Machine-learning estimates, not calculations

tetragonal strontium titanate, Ga–Mg defect pair (Ga_Ti–Mg_Ti) by ML-HSE06 (remark: shallow levels aren't counted) => transition level above valence band (0/-1) 0.57 eV
monoclinic hafnium oxide (space group No. 14), Al–Li defect pair (Al_Hf–Li_Hf) by ML-estimated HSE06 (remark: shallow levels aren't counted) => transition level above valence band (-2/-4) 2.26 eV
3C-silicon carbide, Ag–C defect pair (Ag_C–C_Si) by ML-HSE06 (remark: shallow levels aren't counted) => transition level above valence band (+2/+1) 0.33 eV
CuAu-I ordered InGaAs2, Hf–S defect pair (Hf_Ga–S_As), chemically ordered alloy by ML-HSE06 (remark: shallow levels aren't counted) => transition level above valence band (+2/0) 0.49 eV